At the ML-DFT (r2SCAN) level, YCr2Sb2 in P4/nmm shows a bandwidth of hyperbolic dispersion of 0.001 eV.